A fitted model's guesses for real and hypothetical materials (not simulated directly):

We ran ML-r2SCAN meta-GGA on tetragonal Pd8InTe2 (P4mm, no. 99) and found that its volume is 17.5 Å³/atom. We ran ML-r2SCAN meta-GGA on tetragonal Sr3Ti3InSn (P4/mmm, no. 123) (remark: probably metallic, and in good metals electrons carry most of the heat) and found that its minimum lattice thermal conductivity is 0.517 W/(m K).